Machine-learning estimates, not calculations

formula  method  remark  result
V3Sb (100) on top of NiTe2 (0001)  ML-r2SCAN+rVV10  -  ideal work of separation (W_sep) 2.2 J m⁻²
VIr3 (100) on top of NdPt2 (110)  ML-r2SCAN+rVV10  -  ideal work of separation (W_sep) 4.2 J m⁻²
Fe3Si (110) on top of Sb2Se3 (101)  ML-r2SCAN+rVV10  this method failed a lab check: work of separation  ideal work of separation (W_sep) 2 J m⁻²
Cr (100) on top of RbO (001)  ML-r2SCAN+rVV10  this method failed a lab check: work of separation  ideal work of separation (W_sep) 0.3 J m⁻²
RuAl (111) on top of ZrH2 (101)  ML-r2SCAN+rVV10  -  ideal work of separation (W_sep) 3.5 J m⁻²
Bi2Ir2O7 (111) on top of CsICl2 (01-12)  ML-r2SCAN+rVV10  this method failed a lab check: work of separation  ideal work of separation (W_sep) 1 J m⁻²
Mo (111) on top of CdP2 (100)  ML-r2SCAN+rVV10  this method failed a lab check: work of separation  ideal work of separation (W_sep) 2.3 J m⁻²
ZrW2 (100) on top of TiIr3 (110)  ML-r2SCAN+rVV10  -  ideal work of separation (W_sep) 6 J m⁻²
Ir(001) on Ti2N(111) (anti-rutile structure)  ML-r2SCAN+rVV10  this method has passed no lab check, and failed one on pairs that react  separation work 4.7 J m⁻²
Pm-3m TiTc(100) on F-43m TbNiSb(110)  ML-r2SCAN+rVV10  this method failed a lab check: work of separation  ideal work of separation (W_sep) 3.4 J m⁻²
Nb4N5 (001) on top of Na2HgO2 (001)  ML-r2SCAN+rVV10  this method failed a lab check: work of separation  ideal work of separation (W_sep) 1 J m⁻²
fcc Co (110) on top of Fe3Al2Si4 (010)  ML-r2SCAN+rVV10  -  ideal work of separation (W_sep) 4.4 J m⁻²